Machine-learning estimates, not calculations

As on Si's site next to vanadium (V, which isn't a vacancy) on Si's site in zinc-blende SiGe (F-43m) (an ordered alloy) was studied in surrogate DFT-HSE06 (remark: shallow levels aren't counted), where its transition level above valence band (+1/0) equals 0.33 eV.
Within ML-estimated HSE06, a Cr interstitial beside a W_Zr substitution in monoclinic ZrO2 is found to have a binding energy (positive if they attract) (Fermi level at mid-gap) of -0.1 eV.
I on N's site next to Sn on Al's site in wurtzite AlN was studied in surrogate HSE06, where its reaction energy gain for I_N(0) + Sn_Al(-1) → I_N–Sn_Al(-1) equals 1.06 eV.
Within estimated r2SCAN, Fe in interstitial configuration with charge +3 in polar orthorhombic HfO2 is found to have a migration enthalpy of 2.63 eV.
Within ML-predicted HSE06, a complex of the K_i defect and a single Si vacancy at nearest-neighbour separation in quartz (SiO2) (P3221) (remark: shallow levels aren't counted) is found to have a transition level below conduction band (-1/-2) of 2.93 eV.
Within ML-estimated HSE06, one Be atom in place of a host Al atom and a single O vacancy on neighbouring sites in α-Al2O3 (R-3c) is found to have a defect-pair binding energy for Be_Al(-1) + v_O(+1) → Be_Al–v_O(0) of 1.09 eV.
Within ML-predicted HSE06, aluminum at a hafnium site next to substitutional aluminum on the hafnium sublattice in hafnon, HfSiO4 (remark: shallow levels aren't counted) is found to have a 0/-2 level, VBM-referenced of 1.51 eV.
Within surrogate HSE06, Zr on the Mo sublattice with Cl substituting for S as its nearest neighbour in bulk 2H-MoS2 is found to have a binding energy (positive if they attract) (Fermi level at the conduction band's bottom) of 0.72 eV.
Within ML-predicted HSE06, the Mg_Si-N_O pair in Si2N2O (Cmc21) is found to have an equilibrium binding energy at mid-gap of -1.25 eV.
Within surrogate HSE06, the P-on-Si substitution and the Lu_C substitutional defect side by side in 4H-SiC (remark: shallow levels aren't counted) is found to have a +3/+2 thermodynamic level (from VBM) of 0.23 eV.
Within ML-estimated HSE06, the B_Zr-V_Hf pair in HfZrO4 (Pc) (an ordered alloy) is found to have a binding energy (positive if they attract) (between neutral defects) of 1.18 eV.
Within ML-HSE06, interstitial N beside substitutional As on the S sublattice in zinc-blende ZnS (F-43m) is found to have a binding energy (attraction positive) for As_S(0) + N_i(0) → As_S–N_i(0) of 1.22 eV.
Within surrogate HSE06, the interstitial Co atom, q = +3 in Sc2O3 (Ia-3) (bixbyite) is found to have an energy barrier for diffusion (excluding formation) of 2.1 eV.
Within ML-estimated HSE06, the Ag_In-V_In complex in zinc-blende InP (remark: shallow levels aren't counted) is found to have a ε(-1/-2) referenced to the valence band edge of 0.87 eV.
Within ML-estimated HSE06, a nearest-neighbor pair of a H atom at an interstitial site and Hf substituting for Ga in cubic GaAs is found to have an energy gain upon Hf_Ga(+1) + H_i(+1) → Hf_Ga–H_i(+2) of -0.2 eV.
N occupying one O site in the first coordination shell of Cu on the La sublattice in hexagonal La2O3 (P-3m1) was studied in ML-estimated HSE06 (remark: shallow levels aren't counted), where its energy of the +1/0 transition above the valence band top equals 2.31 eV.
Within ML-predicted HSE06, one S atom in place of a host N atom and the C_N substitutional defect on neighbouring sites in beta-Si3N4 is found to have a binding energy (positive if they attract) (Fermi level at the conduction band's bottom) of -0.65 eV.
Within estimated r2SCAN, the -1 state of Ga-site Ta with an adjacent Ga vacancy in GaN (wurtzite) is found to have a migration barrier of 2.64 eV.
Within ML-estimated HSE06, the B_W-Te_Se complex in 2H-WSe2 is found to have a binding energy (positive if they attract) (between neutral defects) of 0.44 eV.
Ag in place of one Ga atom next to Cl replacing an O atom in β-Ga2O3 was studied in ML-estimated HSE06 (remark: shallow levels aren't counted), where its distance of the +2/+1 level below the conduction band equals 3.88 eV.
The hydrogen interstitial neighboring the vanadium interstitial in α-beryllium oxide was studied in estimated DFT-HSE06, where its binding energy ((Hᵢ–vanadiumᵢ)⁻⁴ from Hᵢ⁻¹ + vanadiumᵢ⁻³, positive if bound) equals -0.56 eV.
Within ML-estimated HSE06, substitutional Nb on the B site and Sr on the B sublattice side by side in zinc-blende BAs is found to have a fixed-charge binding energy for Nb_B(+2) + Sr_B(0) → Nb_B–Sr_B(+2) of 0.5 eV.
Cl on O's site next to N on O's site in anatase TiO2 was studied in ML-estimated HSE06 (remark: shallow levels aren't counted), where its transition level above valence band (+6/0) equals 2.06 eV.
Within ML-estimated HSE06, O-site N with an adjacent O vacancy in charge state -1 in rutile GeO2 is found to have a long-range migration barrier of 3.77 eV.
A complex of silicon incorporated on the titanium sublattice and the vanadium interstitial in tetragonal STO was studied in surrogate HSE, where its binding energy E_b (Si_Ti (q = 0) + vanadium_i (q = +2) → (Si_Ti-vanadium_i) (q = +2), energy released on pairing) equals 0.28 eV.
The Cd_In-N_O pair in bixbyite In2O3 was studied in ML-HSE06, where its complex binding energy for total charge +3 equals 2.26 eV.
Ga on C's site next to a vacancy of C in diamond was studied in ML-predicted HSE06 (remark: shallow levels aren't counted), where its CBM-referenced depth of ε(+1/0) equals 4.78 eV.
The Sb_Sn-Sr_Sn complex in litharge-type SnO was studied in estimated HSE06, where its binding energy (positive if they attract) (Sb_Sn(+1) + Sr_Sn(0) → Sb_Sn–Sr_Sn(+1)) equals 0.02 eV.
Within surrogate HSE06, Re occupying one W site paired with one F atom in an interstitial position at nearest-neighbour distance in 2H-WS2 (P63/mmc) is found to have an energy gain upon Re_W(+1) + F_i(-1) → Re_W–F_i(0) of 0.4 eV.
Within ML-predicted HSE06, the +3 state of N(O) diffusing via V(O) in Y3Al5O12 (Ia-3d) (garnet) is found to have a migration energy of 1.4 eV.
Within ML-estimated HSE06, the first-neighbour pair formed by the In-on-Zn substitution and Be occupying one Zn site in zincite (ZnO) is found to have a fixed-charge binding energy for Be_Zn(0) + In_Zn(+1) → Be_Zn–In_Zn(+1) of 0.09 eV.
A complex of the I_O substitutional defect and N substituting for O at nearest-neighbour separation in rutile SnO2 (P42/mnm) was studied in ML-predicted HSE06, where its binding energy for I_O(+2) + N_O(+4) → I_O–N_O(+6) equals -0.94 eV.